Approximate values from a learned model for known or invented materials (not first-principles results).

Formula; Symmetry; Method; Position of the reflectivity dip [nm]
Pt6GaBi; P4/mmm; ML-r²SCAN; 601
MoMnCoGe; F-43m; ML-r²SCAN; 517
KEuGeS4; P21; ML-r2SCAN+rVV10; 607
ZrReSi; P-62m; ML-r²SCAN; 516
Te3Ti9SbP2; P-3m1; ML-r²SCAN; 440
CaPd2Sb2; I4/mmm; ML-r²SCAN; 553
Sr6Ta2Ge8SbIr9; P2; ML-r²SCAN; 505
Nd14Cu2P6S7; P63/mmc; ML-r²SCAN; 621
ScTiCo2; P4/mmm; ML-r²SCAN; 585
Y2BSi; Amm2; ML-r²SCAN; 571
Nb3Sc4Ga2; C2/m; ML-r²SCAN; 467
TiNi2Pd6; C2/m; ML-r²SCAN; 499
TaZr5Zn6; Cmmm; ML-r²SCAN; 470
SbTe; Fm-3m; ML-r2SCAN+rVV10; 576
Ba2AgSc3Sn4; P-4m2; ML-r²SCAN; 498
Y3Al3In4Pd2; Cm; ML-r²SCAN; 479